Surrogate-model predictions for possibly hypothetical materials

crystal & symmetry & method & remark & result \\
\hline
Ru₃La/amorphous SiO₂ interface & - & ML-r²SCAN & a learned potential made the glass & unrelaxed work of separation 1.60 J/m² \\
SnHg2Sb4S3 & P21/c & ML-r²SCAN & - & mean electron mass 0.30 electron masses \\